* H32C23O9 [P213]: ML-r2SCAN with spin–orbit coupling r2SCAN band gap with spin-orbit coupling 4.69 eV
* Tl2ScPuSe4 [P2/m]: ML-r2SCAN with spin–orbit coupling r2SCAN band gap with spin-orbit coupling 0.49 eV
* Y2SnS4 [C2/m]: ML-r2SCAN with spin–orbit coupling r2SCAN band gap with spin-orbit coupling 1.26 eV
* PdPtBr2 [P-1]: ML-r2SCAN with spin–orbit coupling r2SCAN band gap with spin-orbit coupling 0.71 eV
* Cs3GaO3 [C2/m]: ML-r2SCAN with spin–orbit coupling r2SCAN band gap with spin-orbit coupling 3.38 eV
* Be2Si2N3P [C2]: ML-r2SCAN with spin–orbit coupling r2SCAN band gap with spin-orbit coupling 2.67 eV
* Na4Ta2Se11 [P-1]: ML-r2SCAN with spin–orbit coupling r2SCAN band gap with spin-orbit coupling 1.40 eV
* K2SrCaY2Cl12 [P321]: ML-r2SCAN with spin–orbit coupling r2SCAN band gap with spin-orbit coupling 5.61 eV
* Sr4TiZr3Si4O20 [P-1]: ML-r2SCAN with spin–orbit coupling r2SCAN band gap with spin-orbit coupling 3.69 eV
* C8H10P4OSe2 [P21]: ML-r2SCAN with spin–orbit coupling r2SCAN band gap with spin-orbit coupling 2.51 eV
* W5H5N9O6 [P-1]: ML-r2SCAN with spin–orbit coupling r2SCAN band gap with spin-orbit coupling 0.87 eV
* CsGd2Mg2TlBr12 [C2/m]: ML-r2SCAN with spin–orbit coupling r2SCAN band gap with spin-orbit coupling 3.09 eV
* RbNiScF6 [P312]: ML-r2SCAN with spin–orbit coupling r2SCAN band gap with spin-orbit coupling 4.58 eV
* Cs2HfICl5 [I4mm]: ML-r2SCAN with spin–orbit coupling r2SCAN band gap with spin-orbit coupling 3.20 eV
* BaTeF6 [P21]: ML-r2SCAN with spin–orbit coupling r2SCAN band gap with spin-orbit coupling 5.52 eV
* Ca2(CN2)Cl2 [C2/m]: ML-r2SCAN with spin–orbit coupling r2SCAN band gap with spin-orbit coupling 5.01 eV
* Sr4SbAsBr2 [P2/m]: ML-r2SCAN with spin–orbit coupling r2SCAN band gap with spin-orbit coupling 1.24 eV
* YGa15Al16As32 [I-42m]: ML-r2SCAN with spin–orbit coupling r2SCAN band gap with spin-orbit coupling 1.41 eV
* minrecordite CaZn(CO3)2: ML-r2SCAN with spin–orbit coupling r2SCAN band gap with spin-orbit coupling 4.86 eV
* TlYbF4 [Pna21]: ML-r2SCAN with spin–orbit coupling r2SCAN band gap with spin-orbit coupling 0.77 eV
* Mg3PN [Cc]: ML-r2SCAN with spin–orbit coupling r2SCAN band gap with spin-orbit coupling 2.07 eV
* C12H11FO4S [P-1]: ML-r2SCAN with spin–orbit coupling r2SCAN band gap with spin-orbit coupling 3.28 eV
* MgAl2SiAs4 [C2221]: ML-r2SCAN with spin–orbit coupling r2SCAN band gap with spin-orbit coupling 1.56 eV
* Cs2Ca2BrCl5 [Amm2]: ML-r2SCAN with spin–orbit coupling r2SCAN band gap with spin-orbit coupling 5.57 eV
* BaSr3Pd2O6 [P2/m]: ML-r2SCAN with spin–orbit coupling r2SCAN band gap with spin-orbit coupling 0.95 eV
* Sr2CaSe3 [P-3m1]: ML-r2SCAN with spin–orbit coupling r2SCAN band gap with spin-orbit coupling 2.43 eV
* La3Nd2Ta5Be10O30 [C2/m]: ML-r2SCAN with spin–orbit coupling (remark: 4f levels left out) r2SCAN band gap with spin-orbit coupling 3.94 eV
* P12H14B2O5 [Pm]: ML-r2SCAN with spin–orbit coupling r2SCAN band gap with spin-orbit coupling 2.94 eV
* Bi2Mg8Te5 [I-4m2]: ML-r2SCAN with spin–orbit coupling r2SCAN band gap with spin-orbit coupling 1.29 eV
* Tl4Ta2S11 [P-1]: ML-r2SCAN with spin–orbit coupling r2SCAN band gap with spin-orbit coupling 1.56 eV
* ZnHf(SO4)3 [R3c]: ML-r2SCAN with spin–orbit coupling r2SCAN band gap with spin-orbit coupling 5.29 eV
* Na4MgWO6 [C2]: ML-r2SCAN with spin–orbit coupling r2SCAN band gap with spin-orbit coupling 3.87 eV